Approximate values from a learned model for known or invented materials (not simulated directly)

ML-r2SCAN+U+rVV10 gives CsAgMoCl6 (P312) an energy separation to the next valence band of the same spin of 0.024 eV. ML-r²SCAN predicts that Li6VPH8Ru2 (C2/m) has an energy separation to the next valence band of the same spin of 0.058 eV. ML-r2SCAN+U+rVV10 gives Na2FeF5 (C2/c) an energy separation to the next valence band of the same spin of 0.006 eV. ML-r²SCAN predicts that SrPu(PO4)2 (C2/m) has an energy separation to the next valence band of the same spin of 0.129 eV. ML-r²SCAN predicts that CuTa3O9 (C2/c) has an energy separation to the next valence band of the same spin of 0.009 eV. ML-r2SCAN+U gives LiMnAsO4 (Pnma) an energy separation to the next valence band of the same spin of 0.004 eV. ML-r²SCAN predicts that GeCuVO4(OH) (Pnma) has an energy separation to the next valence band of the same spin of 0.002 eV. ML-r2SCAN+U gives MnAu(BO3)2 (P-1) an energy separation to the next valence band of the same spin of 0.489 eV. ML-r2SCAN+U+rVV10 predicts that Rb2Tl2Fe3AgBr13 (P-1) has an energy separation to the next valence band of the same spin of 0.021 eV. ML-r2SCAN+rVV10 gives Ge2NpBr6 (P-31m) an energy separation to the next valence band of the same spin of 0.151 eV. ML-r2SCAN+U predicts that Mn2CrSbF10 (C2/c) has an energy separation to the next valence band of the same spin of 0.058 eV. ML-r²SCAN gives Yb3Fe5O12 (Ia-3d) an energy separation to the next valence band of the same spin of 0.001 eV.